Surrogate-model predictions

| Crystal | Symmetry | System | Theory | Result |
|---|---|---|---|---|
| wurtzite GaN | - | interstitial Be beside Si on the Ga site | ML-predicted HSE06 | binding energy (positive if they attract) (Si_Ga(+1) + Be_i(+2) → Si_Ga–Be_i(+3)) -0.97 eV |
| θ-Al2O3 | C2/m | substitutional scandium on the aluminum sublattice beside antimony on the aluminum site | ML-estimated HSE06 | binding energy (positive if they attract) (between neutral defects) 0.19 eV |
| β-Si3N4 | - | complex of substitutional La on the Si sublattice and Zr in place of one Si atom | ML-estimated HSE06 | binding energy (positive if they attract) (between neutral defects) 0.36 eV |
| wurtzite ZnO | - | one Li atom in place of a host Zn atom immediately neighbouring a single Zr atom replacing Zn | estimated HSE06 | stabilization energy of the pair in Li_Zn(-1) + Zr_Zn(+2) → Li_Zn–Zr_Zn(+1) 1.11 eV |
| silicon | - | extra, interstitial chromium atom beside sulfur replacing a silicon atom | ML-predicted HSE06 | binding energy (positive if they attract) (Fermi level at the conduction band's bottom) 1.4 eV |
| β-Ga2O3 | C2/m | F_i interstitial next to an O_i interstitial | ML-HSE06 | binding energy (positive if they attract) (between neutral defects) 1.11 eV |
| monoclinic HfO2 | P21/c | Be on Hf's site next to Fe on Hf's site | ML-HSE06 | binding energy (positive if they attract) (Be_Hf(-2) + Fe_Hf(-1) → Be_Hf–Fe_Hf(-3)) -0.16 eV |
| zinc-blende CdTe | - | nearest-neighbour pair of Br on the Te sublattice and I on the Te sublattice | ML-HSE06 | defect-pair binding energy for Br_Te(+1) + I_Te(+1) → Br_Te–I_Te(+2) -0.18 eV |
| 4H-silicon carbide | - | defect pair of Si-site vanadium and Si-site Ga | ML-predicted HSE06 | binding energy Eb (positive = bound) for neutral defects 1.47 eV |
| bixbyite In2O3 | Ia-3 | nearest-neighbor pair of a Sc_In substitution and antimony in place of one indium atom | ML-estimated HSE06 | pair binding energy for a Fermi level at the conduction band's bottom 0.1 eV |
| α-quartz SiO2 | - | Mg substituting for Si paired with interstitial N | ML-estimated HSE06 | fixed-charge binding energy for Mg_Si(-2) + N_i(-1) → Mg_Si–N_i(-3) -1.48 eV |
| zinc-blende GaP | - | extra C atom between lattice sites and Ge substituting for Ga on neighbouring sites | ML-estimated HSE06 | Fermi-level-dependent binding energy at mid-gap 0.36 eV |
| diamond-cubic Ge | - | Zn at a site normally held by Ge adjacent to the Ru_Ge substitutional defect | ML-HSE06 | complex binding energy for total charge 0 1.45 eV |
| wurtzite AlN | - | complex of Y at an Al site and a Mn_i interstitial | ML-estimated HSE06 | complex binding energy, Y_Al(0) + Mn_i(+2) → Y_Al–Mn_i(+2) 0.32 eV |
| rutile TiO2 | - | complex of the Ga-on-Ti substitution and the I_O substitutional defect at nearest-neighbour separation | ML-estimated HSE06 | complex binding energy, Ga_Ti(-1) + I_O(+1) → Ga_Ti–I_O(0) 0.44 eV |
| rutile GeO2 | - | Sb_Ge-Y_Ge complex | estimated HSE06 | defect-pair binding energy for Sb_Ge(+1) + Y_Ge(0) → Sb_Ge–Y_Ge(+1) 0.18 eV |
| diamond (C) | - | substitutional B on the C site immediately neighbouring substitutional In on the C site | ML-predicted HSE06 | pair binding energy (B_C(-1) + In_C(0) → B_C–In_C(-1)) 0.28 eV |
| hexagonal BN | - | Al_B-F_N pair | estimated HSE06 | neutral binding energy 2.58 eV |
| rutile SnO2 | - | Mo on Sn's site next to Sb on Sn's site | ML-HSE06 | complex binding energy for total charge +1 0.05 eV |
| monoclinic ZrO2 | P21/c | carbon at an oxygen site next to an extra, interstitial copper atom | estimated HSE06 | fixed-charge binding energy (q = +5) 0.18 eV |
| zinc-blende GaAs | F-43m | first-neighbour pair formed by Ca on the Ga sublattice and an interstitial Ga atom | estimated HSE06 | equilibrium binding energy at mid-gap 0.97 eV |
| hafnon, HfSiO4 | - | first-neighbour pair formed by Sn at a site normally held by Si and the V_Hf defect | surrogate HSE06 | energy released by the reaction Sn_Si(0) + v_Hf(+2) → Sn_Si–v_Hf(+2) 0.98 eV |
| HfZrO4 | Pc | 1NN complex of substitutional Sc on the Zr site with a vacant Hf site, an ordered alloy | estimated HSE06 | binding energy with pair and constituents neutral 0.74 eV |
| fluorite CaF2 | - | As replacing a Ca atom next to Br in place of one F atom | surrogate HSE06 | binding energy (positive if they attract) (As_Ca(-1) + Br_F(0) → As_Ca–Br_F(-1)) 1.48 eV |